# Learned estimates of DFT results for known or invented materials (not simulated directly)

When CaTiN<sub>2</sub> [Pna2<sub>1</sub>] is calculated with ML-r2SCAN + SOC, the valence spin splitting is 0.03 meV.

When AgAuF<sub>4</sub> [I4/mcm] is calculated with ML-r2SCAN + SOC, the valence spin splitting is 0.00 meV.

When YPdSb [F-43m] is calculated with ML-r2SCAN + SOC, the valence spin splitting is 0.00 meV.

We ran ML-r2SCAN + SOC on C16Na14Se2S [P-1] and found that its valence spin splitting is 0.00 meV.

We ran ML-r2SCAN + SOC on Sr<sub>2</sub>AlSiP [P2<sub>1</sub>/m] and found that its valence spin splitting is 0.00 meV.

We ran ML-r2SCAN + SOC on CsRb<sub>3</sub>Cu<sub>4</sub>Te<sub>2</sub>Pb [C2/m] and found that its valence spin splitting is 0.00 meV.

We ran ML-r2SCAN + SOC on Sr<sub>3</sub>Eu<sub>2</sub>Ti<sub>3</sub>Sb<sub>2</sub>O<sub>15</sub> [P-1] and found that its valence spin splitting is 0.00 meV.

We ran ML-r2SCAN + SOC on Sn<sub>10</sub>H<sub>8</sub>O<sub>2</sub> [P-1] and found that its valence spin splitting is 0.00 meV.

We ran ML-r2SCAN + SOC on ZrAs<sub>2</sub>S<sub>7</sub> [Fddd] and found that its valence spin splitting is 0.00 meV.

We ran ML-r2SCAN + SOC on Na(NH<sub>3</sub>)<sub>2</sub>Br [Ibam] and found that its valence spin splitting is 0.00 meV.

We ran ML-r2SCAN + SOC on Ba<sub>6</sub>S<sub>5</sub>Se [C2/m] and found that its valence spin splitting is 0.00 meV.

We ran ML-r2SCAN + SOC on Sr<sub>2</sub>Nd<sub>6</sub>ZrVO<sub>14</sub> [Amm2] and found that its valence spin splitting is 0.16 meV.